Estimated by a model fitted to DFT

the I-42d CuInS₂(101)/Pbca ZnSb(010) interface was studied in surrogate r2SCAN+rVV10, where its W_sep equals 0.7 J/m^2.

Within surrogate r2SCAN+rVV10, the P6₃/mmc Pt₂Si₃(10-10)/I-42m Cu₂CdSnS₄(001) interface (remark: this method failed a lab check: work of separation) is found to have a W_sep of 0.8 J/m^2.

Na(110) on IrO₂(101) (rutile structure) was studied in surrogate r2SCAN+rVV10 (remark: this method has passed no lab check, and failed one on pairs that react), where its W_sep equals 2.2 J/m^2.

Within surrogate r2SCAN+rVV10, the Pnma PtSi(101)/Im-3m Nb(111) interface is found to have a W_sep of 4.1 J/m^2.

Within surrogate r2SCAN+rVV10, the P4₂/mmc PtS(110)/I4/m CsAgO(100) interface is found to have a W_sep of 0.9 J/m^2.

the I4/mcm CoSn₂(100)/R3m InSe(0001) interface was studied in surrogate r2SCAN+rVV10 (remark: this method failed a lab check: work of separation), where its W_sep equals 0.3 J/m^2.

Within surrogate r2SCAN+rVV10, the Fm-3m MgSe(100)/Fd-3m Co₃O₄(100) interface is found to have a W_sep of 1.9 J/m^2.

the P-3m1 HfS₂(0001)/P-62m CaAgAs(10-10) interface was studied in surrogate r2SCAN+rVV10, where its W_sep equals 0.7 J/m^2.

the I4/mmm Sr₃Ti₂O₇(001)/Fd-3m Ge(100) interface was studied in surrogate r2SCAN+rVV10, where its W_sep equals 1.5 J/m^2.

Within surrogate r2SCAN+rVV10, the P-3m1 TiTe₂(0001)/I-42d AgGaTe₂(101) interface (remark: this method failed a lab check: work of separation) is found to have a W_sep of 0.2 J/m^2.

the I4₁md NbAs(103)/R-3m RbYS₂(0001) interface was studied in surrogate r2SCAN+rVV10 (remark: this method failed a lab check: work of separation), where its W_sep equals 0.3 J/m^2.

Within surrogate r2SCAN+rVV10, Pnma PdGe(111) on P4/mmm CoPt(100) is found to have a W_sep of 3.5 J/m^2.

Within surrogate r2SCAN+rVV10, the P2₁/c SrNb₂O₆(011)/P2₁/c Ba₂Bi₂O₅(100) interface is found to have a W_sep of 0.8 J/m^2.

the Fm-3m ThO₂(111)/Pnma Ca₃SiO(110) interface was studied in surrogate r2SCAN+rVV10, where its W_sep equals 0.7 J/m^2.

Within surrogate r2SCAN+rVV10, the Cmcm BaPd(010)/R-3m RbTmS₂(10-14) interface (remark: this method failed a lab check: work of separation) is found to have a W_sep of 0.8 J/m^2.

Within surrogate r2SCAN+rVV10, Fd-3m LuIr2(100) on Pm-3m LaPb3(100) is found to have a W_sep of 2.5 J/m^2.

the P6₃/mmc Tb(10-10)/Fm-3m Mg₂Si(111) interface was studied in surrogate r2SCAN+rVV10 (remark: this method failed a lab check: work of separation), where its W_sep equals 1.7 J/m^2.

Within surrogate r2SCAN+rVV10, the I4/mmm In(101)/P4/mmm SrNb₄O₆(001) interface is found to have a W_sep of 0.9 J/m^2.

Within surrogate r2SCAN+rVV10, the I4/mmm VNi₃(001)/P2₁/c ZnAs₂(100) interface (remark: this method failed a lab check: work of separation) is found to have a W_sep of 2.1 J/m^2.

Within surrogate r2SCAN+rVV10, the P6₃/m Sr₃GaN₃(0001)/R-3m TlSbTe₂(0001) interface is found to have a W_sep of 0.4 J/m^2.

Within surrogate r2SCAN+rVV10, TiN(001) on Nb₂O₅(110) (B-type pentoxide structure) (remark: this method failed a lab check: a work of adhesion's change between two substrates) is found to have a W_sep of 1.4 J/m^2.

the I4₁md NbP(103)/Pnma CsPbBr₃(010) interface was studied in surrogate r2SCAN+rVV10 (remark: this method failed a lab check: work of separation), where its W_sep equals 0.7 J/m^2.

the Im-3m V(100)/Im-3m W(110) interface was studied in surrogate r2SCAN+rVV10, where its W_sep equals 5.1 J/m^2.

the Pm-3m TbZn(111)/Pnma IrSi(101) interface was studied in surrogate r2SCAN+rVV10, where its W_sep equals 3.3 J/m^2.

Within surrogate r2SCAN+rVV10, P6/mmm YSi2(10-11) on Fm-3m NdSe(100) is found to have a W_sep of 1.2 J/m^2.

the Pm-3m YbPd(110)/Pm-3m ScRh₃(111) interface was studied in surrogate r2SCAN+rVV10, where its W_sep equals 2.9 J/m^2.

Within surrogate r2SCAN+rVV10, Fm-3m ThN(100) on I41/a AgTcO4(001) (remark: this method failed a lab check: work of separation) is found to have a W_sep of 4.4 J/m^2.

Within surrogate r2SCAN+rVV10, Im-3m Nb(100) on Pbam Y4C5(010) is found to have a W_sep of 3.9 J/m^2.

the C2/c LaNbO₄(010)/Pnma GdAlO₃(001) interface was studied in surrogate r2SCAN+rVV10, where its W_sep equals 1.4 J/m^2.

the Cmcm TaB(010)/I-42d CuAlS₂(110) interface was studied in surrogate r2SCAN+rVV10 (remark: this method failed a lab check: work of separation), where its W_sep equals 2.5 J/m^2.

Within surrogate r2SCAN+rVV10, P63/mcm Zr5Al3C(10-11) on R-3m KSmS2(10-14) (remark: this method failed a lab check: work of separation) is found to have a W_sep of 1.4 J/m^2.

Tl(0001) on GeO₂(100) (rutile structure) was studied in surrogate r2SCAN+rVV10 (remark: this method failed a lab check: a work of adhesion's change between two substrates), where its W_sep equals 0.6 J/m^2.